Surrogate-model predictions

Q: What does ML-predicted r2SCAN give for P migration by the interstitial mechanism in AlAs [F-43m] (zinc-blende, charge +3)?
A: The migration barrier is 1.33 eV.